Surrogate-model predictions

Q: What does estimated HSE06 give for P on N's site next to P on N's site in wurtzite AlN?
A: The stabilization energy of the pair in P_N(+1) + P_N(+2) → P_N–P_N(+3) is 1.03 eV.

Task: estimate the ML-estimated HSE06 result for the first-neighbour pair formed by substitutional Ga on the Be site and the Na-on-Be substitution in wurtzite BeO.
Answer: binding energy (Fermi level at the valence band's top) -0.26 eV